Surrogate-model predictions

compound  space group  case  theory  result
4H-SiC  -  single Pt atom replacing C adjacent to K on the C sublattice  ML-HSE06  binding energy (positive if they attract) (K_C(+2) + Pt_C(+1) → K_C–Pt_C(+3)) 1.14 eV
InGaZnO4  P2/m  first-neighbour pair formed by the Ca-on-Ga substitution and the In_Ga substitutional defect, an ordered alloy  ML-HSE06  stabilization energy of the pair in Ca_Ga(0) + In_Ga(0) → Ca_Ga–In_Ga(0) 0.05 eV
monoclinic HfO2  P21/c  Cd on Hf's site next to interstitial Na  surrogate HSE06  binding energy (positive if they attract) (Cd_Hf(-2) + Na_i(+1) → Cd_Hf–Na_i(-1)) 1.03 eV
wurtzite GaN  P63mc  potassium interstitial beside a carbon atom occupying a nitrogen site  ML-predicted HSE06  binding energy of the pair in charge state +1 0.26 eV
α-Al2O3  R-3c  first-neighbour pair formed by N at a site normally held by O and the Be_Al substitutional defect  ML-HSE06  reaction energy gain for Be_Al(-1) + N_O(+1) → Be_Al–N_O(0) 1.17 eV
HfZrO4  Pc  one Fe atom in place of a host Hf atom and In substituting for Hf on neighbouring sites, an ordered alloy  ML-estimated HSE06  binding energy (positive if they attract) (Fe_Hf(+1) + In_Hf(-1) → Fe_Hf–In_Hf(0)) 0.3 eV
bulk hexagonal BN  -  Ge on B's site next to Hf on B's site  ML-estimated HSE06  binding energy for Ge_B(-1) + Hf_B(+1) → Ge_B–Hf_B(0) 1.68 eV